Learned estimates of DFT results for real and hypothetical materials:

When AuTi<sub>15</sub> (space group Pm-3m) is calculated with ML-DFT (r2SCAN), the reflectivity for light of wavelength 633 nm is 55.5 %.

We ran ML-DFT (r2SCAN) on Pd<sub>3</sub>Ca (space group Pm-3m) and found that its reflectivity for light of wavelength 633 nm is 49.2 %.

When Nb<sub>3</sub>CS<sub>2</sub> (space group P4mm) is calculated with ML-DFT (r2SCAN), the reflectivity for light of wavelength 633 nm is 57.9 %.

We ran ML-DFT (r2SCAN) on Ni<sub>16</sub>Ga<sub>3</sub>Ca<sub>2</sub>SrB<sub>2</sub> (space group P1) and found that its reflectivity for light of wavelength 633 nm is 60.9 %.

When Sn<sub>2</sub>CuSb (space group I4/m) is calculated with ML-r²SCAN+rVV10, the reflectivity for light of wavelength 633 nm is 71.2 %.

We ran ML-DFT (r2SCAN) on ZnCuY (space group Cm) and found that its reflectivity for light of wavelength 633 nm is 64.6 %.

When Cs2Ga3AgAuSe4 (space group P-6m2) is calculated with ML-r²SCAN+rVV10, the reflectivity for light of wavelength 633 nm is 21.8 %.

When Ti2AuC (space group Cmcm) is calculated with ML-DFT (r2SCAN), the reflectivity for light of wavelength 633 nm is 50.8 %.

When Sn<sub>3</sub>S<sub>2</sub> (space group R-3m) is calculated with ML-r²SCAN+rVV10, the reflectivity for light of wavelength 633 nm is 52.2 %.

When Al<sub>2</sub>ZnLa (space group Cmcm) is calculated with ML-DFT (r2SCAN), the reflectivity for light of wavelength 633 nm is 59.4 %.

When Sc<sub>8</sub>P<sub>3</sub>Te<sub>4</sub>F (space group R-3m) is calculated with ML-r²SCAN+rVV10, the reflectivity for light of wavelength 633 nm is 32.9 %.

We ran ML-DFT (r2SCAN) on GaCaSr (space group Pnma) and found that its reflectivity for light of wavelength 633 nm is 55.6 %.

We ran ML-DFT (r2SCAN) on TiGeZn (space group P4/nmm) and found that its reflectivity for light of wavelength 633 nm is 51.1 %.

We ran ML-DFT (r2SCAN) on Ru2CoGa2 (space group P4/mbm) and found that its reflectivity for light of wavelength 633 nm is 58.2 %.

We ran ML-DFT (r2SCAN) on PtLi<sub>5</sub>O<sub>5</sub> (space group C2/m) and found that its reflectivity for light of wavelength 633 nm is 12.4 %.

We ran ML-DFT (r2SCAN) on Sn<sub>2</sub>Co<sub>2</sub>Ca (space group C2/m) and found that its reflectivity for light of wavelength 633 nm is 48.8 %.

We ran ML-DFT (r2SCAN) on Ir<sub>4</sub>InNb<sub>2</sub>Si<sub>3</sub> (space group P-4m2) and found that its reflectivity for light of wavelength 633 nm is 50.4 %.

We ran ML-DFT (r2SCAN) on V2CuGe (space group P21/m) and found that its reflectivity for light of wavelength 633 nm is 53.5 %.

When Al<sub>2</sub>AgPd (space group P4/mmm) is calculated with ML-DFT (r2SCAN), the reflectivity for light of wavelength 633 nm is 53.7 %.

We ran ML-DFT (r2SCAN) on Pt<sub>2</sub>CaSb<sub>2</sub> (space group P4/nmm) and found that its reflectivity for light of wavelength 633 nm is 54.3 %.

We ran ML-DFT (r2SCAN) on Ir<sub>2</sub>Rh<sub>3</sub>Sr (space group C2/m) and found that its reflectivity for light of wavelength 633 nm is 69.7 %.

When HgLa<sub>2</sub>Ca<sub>3</sub>Sr<sub>2</sub> (space group P4mm) is calculated with ML-DFT (r2SCAN), the reflectivity for light of wavelength 633 nm is 66.5 %.

We ran ML-DFT (r2SCAN) on Au<sub>3</sub>ScLa<sub>2</sub>Ge<sub>4</sub> (space group P-4m2) and found that its reflectivity for light of wavelength 633 nm is 52.8 %.

When ThIr2Sn2 (space group P4/nmm) is calculated with ML-DFT (r2SCAN), the reflectivity for light of wavelength 633 nm is 48.2 %.